Properties predicted by machine learning for real and hypothetical materials (not first-principles results).

ML-r2SCAN+rVV10 with HSE06 band edges run on monoclinic ordered ZnS0.5Se0.5 (space group Cm), N_S (remark: further charges may be stable) finished: acceptor ionization energy (0/−) = 0.13 eV